# Predictions of a model fitted to DFT for known or invented materials (not simulated directly)

Compound, Symmetry, Case, Functional, Result
La2TiO5, C2/m, (101) surface, ML-r2SCAN meta-GGA, ionization energy 5.8 eV
Sr2YSc9Zn6, P4/mmm, -, ML-r2SCAN meta-GGA, bulk modulus B 51 GPa